Estimates for ideal, clean interfaces

Task: estimate the ML-predicted r2SCAN+rVV10 result for the hexagonal Hf(0001)/cubic V(111) interface.
Answer: work of separation 4.17 J/m²

Q: What does ML-predicted r2SCAN+rVV10 give for the tetragonal RbN3(101)/orthorhombic CaSc2O4(001) interface?
A: The work of separation is 0.83 J/m².

Q: What does ML-predicted r2SCAN+rVV10 give for the cubic InAs(100)/tetragonal Ba2ZrO4(001) interface?
A: The work of separation is 0.92 J/m².

Task: estimate the ML-predicted r2SCAN+rVV10 result for the hexagonal Mg(10-11)/tetragonal MgSiAs2(101) interface (remark: this method failed a lab check: work of separation).
Answer: work of separation 1.04 J/m²

Task: estimate the ML-predicted r2SCAN+rVV10 result for the cubic YNiBi(100)/cubic ScPtSb(100) interface.
Answer: work of separation 2.22 J/m²

Q: What does ML-predicted r2SCAN+rVV10 give for the cubic SiC2N4(110)/tetragonal CuAlS2(110) interface?
A: The work of separation is 0.45 J/m².

Task: estimate the ML-predicted r2SCAN+rVV10 result for the cubic CaO(100)/tetragonal CdSnAs2(110) interface.
Answer: work of separation 0.44 J/m²

Task: estimate the ML-predicted r2SCAN+rVV10 result for the cubic Cr(100)/hexagonal Nb3Te4(10-10) interface.
Answer: work of separation 1.6 J/m²

Q: What does ML-predicted r2SCAN+rVV10 give for P63/mmc Ta2AlC(0001) on I4/mcm Ir3Si(001)?
A: The work of separation is 6.99 J/m².

Task: estimate the ML-predicted r2SCAN+rVV10 result for P-3m1 Ni2In3(10-10) on P63/mmc Ti(0001).
Answer: work of separation 3.86 J/m²

Q: What does ML-predicted r2SCAN+rVV10 give for Fm-3m ScSb(100) on Pm-3m TbZn(110)?
A: The work of separation is 1.65 J/m².

Task: estimate the ML-predicted r2SCAN+rVV10 result for I41/a BaWO4(001) on R-3m LaCuO2(01-12).
Answer: work of separation 0.68 J/m²

Task: estimate the ML-predicted r2SCAN+rVV10 result for Immm Ti3B4(001) on I4/mcm Cr5B3(101).
Answer: work of separation 4.65 J/m²

Task: estimate the ML-predicted r2SCAN+rVV10 result for the cubic HgPo(100)/cubic PbS(100) interface (remark: this method failed a lab check: work of separation).
Answer: work of separation 0.7 J/m²

Task: estimate the ML-predicted r2SCAN+rVV10 result for the cubic Pt(100)/orthorhombic ZrGeTe4(010) interface (remark: this method failed a lab check: work of separation).
Answer: work of separation 1.41 J/m²

Task: estimate the ML-predicted r2SCAN+rVV10 result for the cubic MgPd(110)/monoclinic LaTaO4(100) interface (remark: this method failed a lab check: work of separation).
Answer: work of separation 1.04 J/m²

Task: estimate the ML-predicted r2SCAN+rVV10 result for Pm-3m ScPd3(100) on Cmcm NiB(111).
Answer: work of separation 3.6 J/m²

Task: estimate the ML-predicted r2SCAN+rVV10 result for the orthorhombic V6Si5(110)/hexagonal C(0001) interface.
Answer: work of separation 0.33 J/m²

Q: What does ML-predicted r2SCAN+rVV10 give for the cubic VIr3(100)/cubic LuRh2(100) interface?
A: The work of separation is 5.28 J/m².

Task: estimate the ML-predicted r2SCAN+rVV10 result for the hexagonal V2AlC(0001)/orthorhombic AgCuS(001) interface (remark: this method failed a lab check: work of separation).
Answer: work of separation 3.36 J/m²

Q: What does ML-predicted r2SCAN+rVV10 give for the cubic Al(111)/hexagonal TiSe(10-10) interface?
A: The work of separation is 0.94 J/m².

Q: What does ML-predicted r2SCAN+rVV10 give for the hexagonal Ti(0001)/trigonal SrSb2O6(11-20) interface (remark: this method failed a lab check: work of separation)?
A: The work of separation is 5.21 J/m².

Task: estimate the ML-predicted r2SCAN+rVV10 result for P42/mnm RuO2(110) on P21/m ZrSe3(001) (remark: this method failed a lab check: work of separation).
Answer: work of separation 0.42 J/m²

Task: estimate the ML-predicted r2SCAN+rVV10 result for I4/mcm Ta2Ni(110) on Pnma IrGe(001).
Answer: work of separation 4.82 J/m²

Task: estimate the ML-predicted r2SCAN+rVV10 result for the cubic LaH2(111)/W(110) (Im-3m) interface.
Answer: work of separation 2.52 J/m²

Q: What does ML-predicted r2SCAN+rVV10 give for P4/mmm PdHg(101) on P42/nmc HfO2(001) (remark: this method failed a lab check: work of separation)?
A: The work of separation is 0.7 J/m².

Q: What does ML-predicted r2SCAN+rVV10 give for the cubic RuGe(100)/orthorhombic ZnO2H2(101) interface?
A: The work of separation is 0.87 J/m².

Task: estimate the ML-predicted r2SCAN+rVV10 result for the hexagonal Zn(0001)/cubic AlSb(110) interface (remark: this method failed a lab check: work of separation).
Answer: work of separation 0.78 J/m²

Task: estimate the ML-predicted r2SCAN+rVV10 result for La(001) in contact with LaAlO3(10−10) (remark: this method failed a lab check: a work of adhesion's change between two substrates).
Answer: work of separation 1.31 J/m²

Q: What does ML-predicted r2SCAN+rVV10 give for the cubic LuPd(111)/tetragonal Ni2B(110) interface?
A: The work of separation is 3.76 J/m².

Task: estimate the ML-predicted r2SCAN+rVV10 result for the cubic Pt(111)/rhombohedral La4Ti3O12(01-12) interface (remark: this method failed a lab check: work of separation).
Answer: work of separation 1.28 J/m²

Q: What does ML-predicted r2SCAN+rVV10 give for the orthorhombic SnWO4(010)/hexagonal AlN(11-20) interface?
A: The work of separation is 1.05 J/m².